| Crystal | Space group | System | Theory | Remark | Result |
|---|---|---|---|---|---|
| Cu<sub>3</sub>Au(111) deposited on WB(112) (α-MoB type) | - | - | ML-r2SCAN+rVV10 | this method failed a lab check | work of separation 3.17 J m-2 |
| Co<sub>3</sub>CuN | Pm-3m | - | ML-DFT (r2SCAN) | - | ΔH<sub>f</sub> 0.06 eV atom⁻¹ |
| Fm-3m K2Se(111) on I-4 Ag2ZnSnTe4(001) | - | - | ML-r2SCAN+rVV10 with HSE06 band edges | - | barrier height for holes going from K<sub>2</sub>Se to Ag<sub>2</sub>ZnSnTe<sub>4</sub> -0.62 eV |
| Zn3Tl on amorphous HfSiO4 with 7 O/nm² between them | - | - | ML-DFT (r2SCAN) | a learned potential made the glass; this method failed a lab check | gate electrode EWF 4.88 eV |
| Tl<sub>3</sub>PbIn<sub>3</sub>I<sub>8</sub> | R-3m | - | ML-r2SCAN+rVV10 | - | predicted energy gap 1.89 eV |
| PdSn3 on ZnO(0001) | - | - | ML-DFT (r2SCAN) | - | interfacial energy σ 0.88 J m-2 |
| K<sub>2</sub>SrV<sub>2</sub>S<sub>6</sub>·8H<sub>2</sub>O | C2/c | - | ML-r2SCAN+rVV10 | - | valence-band hole effective mass 11.0 mₑ |
| MgCd<sub>3</sub>Te<sub>4</sub> | P-43m | neutral Te vacancy (V<sub>Te</sub>), Te-rich | ML-r2SCAN+rVV10 | - | E<sub>form</sub> 3.01 eV |
| SrSF<sub>5</sub> | P2<sub>1</sub>2<sub>1</sub>2<sub>1</sub> | - | ML-hybrid DFT (HSE06) | - | high-frequency dielectric constant 2.17 |
| Zn<sub>x</sub>Cd<sub>1−x</sub>Se (x = 0.3125)/AlAs<sub>1−x</sub>Sb<sub>x</sub> (x = 0.875) heterojunction on a (001) InAs substrate | - | - | ML-HSE06 + SOC | this method failed a lab check | barrier height for holes going from Zn<sub>0.3125</sub>Cd<sub>0.6875</sub>Se to AlAs<sub>0.125</sub>Sb<sub>0.875</sub> -1.03 eV |
| wurtzite-stannite Cu<sub>2</sub>MgSiS<sub>4</sub> | - | Cu hopping between interstitial positions, ion charge: 1, path: the easiest | ML-r2SCAN on a learned potential's paths | - | migration barrier 0.17 eV |
| AgZn(CO<sub>3</sub>)(OH) | Pmn2<sub>1</sub> | Ag vacancy (V<sub>Ag</sub>) | ML-hybrid DFT (HSE06) | further charges may be stable | (0/-) level relative to the valence band maximum 0.73 eV |
| BaSnO<sub>3</sub>(110) covered by tetragonal GeO<sub>2</sub>(100), lattice match 3 | - | - | ML-r2SCAN+rVV10 with HSE06 band edges | - | barrier height for holes going from GeO<sub>2</sub> to BaSnO<sub>3</sub> 0.08 eV |
| AgGa(SO<sub>4</sub>)<sub>2</sub> | C2/m | - | ML-r2SCAN+U | without LO-TO splitting | highest optical phonon frequency at Γ 1285 cm^-1 |
| Ho3PdP2 | Pnma | - | ML-DFT (r2SCAN) | 4f levels left out | predicted energy gap 0.00 eV |
| IrO<sub>2</sub>(110) with a HoRh(111) overlayer | - | - | ML-r2SCAN+rVV10 | this method failed a lab check | work of separation 4.33 J m-2 |
| CuBSe<sub>2</sub>(101) covered by BaO(100), lattice match 2 | - | - | ML-r2SCAN+rVV10 with HSE06 band edges | - | barrier height for holes going from BaO to CuBSe<sub>2</sub> -0.61 eV |
| LaAlF6 | R-3m | - | ML-DFT (r2SCAN) | - | ΔH<sub>f</sub> -3.92 eV atom⁻¹ |
| Mg<sub>2</sub>Pd<sub>3</sub>Si | Cmmm | Si/Pd site exchange, charge: 0 | ML-DFT (r2SCAN) | - | site-exchange energy for two neighboring atoms 1.24 eV |
| NaLiSiB<sub>3</sub> | P-3m1 | B vacancy (V<sub>B</sub>) | ML-r2SCAN with HSE06 band edges | further charges may be stable | (+/0) level relative to the valence band maximum 1.13 eV |
| Dy<sub>2</sub>SiO<sub>5</sub> | P2<sub>1</sub>/c | - | ML-DFT (r2SCAN) | - | high-frequency dielectric constant 3.56 |
| RbBa<sub>3</sub>Zr<sub>2</sub>Sc<sub>6</sub>Si<sub>3</sub>N<sub>15</sub> | C2 | - | ML-DFT (r2SCAN) | - | CBM effective mass 0.86 mₑ |
| GaAs(110)–α-FeSi<sub>2</sub> interface | - | - | ML-DFT (r2SCAN) | - | interfacial energy σ 1.81 J m-2 |
| Y<sub>3</sub>RuSbCO<sub>2</sub>Cl | P4/nmm | - | ML-r2SCAN+rVV10 | - | predicted energy gap 0.00 eV |
| GdThB4Os3Pd3 | Pmmm | - | ML-hybrid DFT (HSE06) | - | predicted energy gap 0.00 eV |
| cubic Cr<sub>3</sub>B<sub>7</sub>O<sub>13</sub>Cl boracite | - | - | ML-hybrid DFT (HSE06) | - | static dielectric constant κ 10.5 |
| Pd(001) deposited on TiO2-ended SrTiO<sub>3</sub>(001) (cubic perovskite type) | - | - | ML-r2SCAN+rVV10 with HSE06 band edges | - | Schottky barrier to the conduction band 0.77 eV |
| Zn (zinc) | P6<sub>3</sub>/mmc | Pt as a dilute alloying solute | ML-DFT (r2SCAN) | - | ΔH<sub>sol</sub> (elemental solute reference) -0.97 eV |
| InSeBr (2L) | - | - | ML-r2SCAN+rVV10 | this method failed a lab check | work of separation 0.204 J m-2 |
| NaLuS<sub>2</sub>(10-14) with a Pt<sub>2</sub>Si(112) overlayer | - | - | ML-r2SCAN+rVV10 | this method failed a lab check | work of separation 1.01 J m-2 |
| SrAg<sub>2</sub>Ni<sub>6</sub> | Immm | - | ML-DFT (r2SCAN) | - | ΔH<sub>f</sub> 0.12 eV atom⁻¹ |
| amorphous Ge33Si28S39 | - | - | ML-r2SCAN+rVV10 | a learned potential made the glass | Young's modulus of elasticity 45.6 GPa |